# Output of a DFT surrogate for real and hypothetical materials

ML-r²SCAN+rVV10 run on orthorhombic CdMg2Te2Se (Cmc21) finished: isotope-pure κ_ph at T = 300 K, averaged over directions (BTE, r2SCAN) = 4.3 W/m-K
ML-r²SCAN+rVV10 run on Sc3Ge4BiTe6S9 (P-1) finished: isotope-pure κ_ph at T = 300 K, averaged over directions (BTE, r2SCAN) = 1.21 W/m-K
ML-r2SCAN run on SrSi6N8 (Imm2), at 300 K finished: isotopically pure lattice thermal conductivity = 14.8 W/m-K
ML-r²SCAN+rVV10 run on trigonal Lu7As3Se6 (P-31m), temp. 300 K finished: isotopically pure lattice thermal conductivity = 4.5 W/m-K
ML-r2SCAN run on cubic Be3CdSe4 (P-43m), temp. 300 K finished: isotopically pure lattice thermal conductivity = 14.5 W/m-K
ML-r2SCAN run on monoclinic Ca5TeS4 (C2/m), temp. 300 K finished: isotopically pure lattice thermal conductivity = 5.8 W/m-K
ML-r2SCAN run on rhombohedral In3BiBa2O8 (R3m), temp. 300 K finished: isotopically pure lattice thermal conductivity = 2.81 W/m-K
ML-r²SCAN+U run on Al2Ge5O13 (C2/c), at 300 K finished: isotopically pure lattice thermal conductivity = 24.0 W/m-K
ML-r²SCAN+rVV10 run on triclinic Mg2Ge2AsP3 (P-1), temp. 300 K finished: isotopically pure lattice thermal conductivity = 13.9 W/m-K
ML-r2SCAN run on orthorhombic Mg3Ca2SrSi3 (Cmc21), temp. 300 K finished: isotopically pure lattice thermal conductivity = 3.05 W/m-K
ML-r²SCAN+U run on orthorhombic NiLu2BaO5 (Immm), temp. 300 K finished: isotopically pure lattice thermal conductivity = 3.7 W/m-K
ML-r2SCAN run on tetragonal Tl2Si3O7 (P-421m), temperature: 300 finished: isotope-pure κ_ph at T = 300 K, averaged over directions (BTE, r2SCAN) = 0.91 W/m-K
ML-r2SCAN run on cubic Zn2MgO3 (P-43n) finished: isotope-pure κ_ph at T = 300 K, averaged over directions (BTE, r2SCAN) = 36 W/m-K
ML-r2SCAN run on orthorhombic InZnAsS (I212121), temperature: 300 finished: isotope-pure κ_ph at T = 300 K, averaged over directions (BTE, r2SCAN) = 11.0 W/m-K
ML-r2SCAN run on MgZn3S4 (R-3), temperature: 300 finished: isotope-pure κ_ph at T = 300 K, averaged over directions (BTE, r2SCAN) = 13.6 W/m-K
ML-r2SCAN run on PtSO4 (P42/m), at 300 K finished: isotopically pure lattice thermal conductivity = 21.8 W/m-K